Estimated by a model fitted to DFT

Formula, Space group, Case, Method, Remark, Result
germanium, -, interstitial Ge next to interstitial N, ML-predicted HSE06, -, binding energy (positive if they attract) (between neutral defects) 1.85 eV
α-Al2O3, -, iron in place of one aluminum atom paired with hafnium substituting for aluminum, estimated HSE06, shallow levels aren't counted, CBM-referenced depth of ε(-1/-2) 0.68 eV
bulk 2H-WSe2, -, one Mo atom in place of a host W atom immediately neighbouring the Ta-on-W substitution, ML-HSE06, -, pair binding energy at total charge -1 -0.16 eV
zinc-blende GaP, F-43m, interstitial cobalt beside substitutional zinc on the gallium sublattice, ML-estimated HSE06, -, pair binding energy at total charge 0 0.6 eV
ZrO2, P42/nmc, "interstitial Ru diffusion, tetragonal, charge +1", ML-r2SCAN, -, activation energy for migration 2.19 eV
m-HfO2, -, Al substituting for Hf paired with Se on the O site, estimated HSE06, -, binding energy (positive if they attract) (Al_Hf(+1) + Se_O(+6) → Al_Hf–Se_O(+7)) 3.64 eV
ZrSiO4, I41/amd, "Ta migration by the interstitial mechanism, zircon-type, charge +1", ML-predicted r2SCAN, -, hopping barrier for long-range diffusion 0.6 eV
rock-salt MgO, -, one Zn atom in place of a host Mg atom in the first coordination shell of a single Ca atom replacing Mg, surrogate HSE06, shallow levels aren't counted, energy of the +2/+1 transition below the conduction band bottom 6.45 eV
zinc-blende SiGe, -, "1NN complex of an interstitial Na atom with one Be atom in an interstitial position, an ordered alloy", ML-estimated HSE06, -, binding energy in the neutral charge state 0.33 eV
cuprite Cu2O, -, F on O's site next to Hf on Cu's site, ML-HSE06, -, binding energy at E_F = the conduction band's bottom 0.6 eV
diamond cubic Si, -, complex of Se at a Si site and Ti replacing a Si atom, ML-HSE06, -, neutral binding energy 0.78 eV
C, Fd-3m, complex of one N atom in place of a host C atom and one Li atom in an interstitial position at nearest-neighbour separation, ML-estimated HSE06, -, E_B (neutral) 3.65 eV
α-quartz SiO2, P3221, P in place of one Si atom paired with Y in place of one Si atom, estimated HSE06, shallow levels aren't counted, +1/0 level below the conduction band minimum 6.63 eV
4H-SiC, -, V_C defect immediately neighbouring Au on the C sublattice, ML-estimated HSE06, shallow levels aren't counted, ε(+1/0) − E_V 1.53 eV
rutile GeO2, P42/mnm, nearest-neighbor pair of interstitial N and Cd replacing a Ge atom, estimated HSE06, shallow levels aren't counted, transition level above valence band (+2/+1) 0.05 eV
wurtzite GaN, -, nearest-neighbour pair of a single Mg atom replacing Ga and the Y-on-Ga substitution, ML-predicted HSE06, -, neutral-state association energy 0.08 eV
zinc-blende GaAs, F-43m, F_As-Li_i pair, ML-estimated HSE06, shallow levels aren't counted, charge transition level (+1/-1) below the conduction band minimum 0.47 eV
wurtzite ZnO, -, interstitial Co next to one Li atom in an interstitial position, estimated HSE06, shallow levels aren't counted, transition level below conduction band (+3/+2) 1.73 eV
rutile SnO2, P42/mnm, O on the Sn site next to W replacing a Sn atom, ML-predicted HSE06, shallow levels aren't counted, +3/+2 transition level relative to the CBM (downward) 2.44 eV
Sc2O3, -, "Ag interstitial carrying total charge +2, bixbyite", estimated HSE06, -, migration barrier 1.5 eV
Si2N2O, Cmc21, complex of the N monovacancy and a vacancy on the O sublattice at nearest-neighbour separation, surrogate HSE06, shallow levels aren't counted, -1/-2 charge-state transition energy above the VBM 5.8 eV
h-BN, -, single K interstitial paired with Br substituting for N at nearest-neighbour distance, ML-estimated HSE06, -, reaction energy gain for Br_N(0) + K_i(-1) → Br_N–K_i(-1) 1.33 eV
bixbyite In2O3, -, nearest-neighbour pair of one W atom in place of a host In atom and one Cd atom in place of a host In atom, estimated HSE06, -, fixed-charge binding energy for Cd_In(-1) + W_In(+3) → Cd_In–W_In(+2) 1.37 eV
ZnTe, F-43m, "Fe migration by the interstitial mechanism, zinc-blende, charge 0", ML-predicted HSE06, -, migration barrier 0.53 eV
zinc-blende GaSb, -, "complex of Cl at a Sb site and an extra, interstitial C atom", ML-HSE06, -, binding energy (positive if they attract) (Cl_Sb(+2) + C_i(0) → Cl_Sb–C_i(+2)) 1.04 eV
"hafnon, HfSiO4", -, "interstitial Co, q = +3", ML-predicted HSE06, -, migration barrier 1.01 eV
β-Si3N4, -, C_Si substitutional defect and Ta on the Si sublattice side by side, ML-predicted HSE06, -, pair binding energy (C_Si(-2) + Ta_Si(0) → C_Si–Ta_Si(-2)) 2.16 eV
wurtzite AlN, -, Zn occupying one Al site with the W-on-Al substitution as its nearest neighbour, ML-estimated HSE06, -, binding energy (positive if they attract) (Fermi level at mid-gap) 0.8 eV
InP, F-43m, "mobile interstitial Al, q = +3, zinc-blende", ML-estimated r2SCAN, -, migration barrier 1.4 eV
rhombohedral LaAlO3, -, substitutional Cd on the Al site with one N atom in place of a host O atom as its nearest neighbour, ML-HSE06, -, pair binding energy (Cd_Al(+1) + N_O(+4) → Cd_Al–N_O(+5)) 0.6 eV
β-Ga2O3, -, nearest-neighbor pair of a Cu interstitial and substitutional Ag on the Ga sublattice, ML-HSE06, -, binding energy (positive if they attract) (Ag_Ga(-1) + Cu_i(+2) → Ag_Ga–Cu_i(+1)) 1.43 eV
tetragonal SrTiO3, -, nearest-neighbour pair of the Cu_i defect and substitutional Zr on the Sr site, estimated HSE06, -, binding energy of the pair in charge state +1 0.4 eV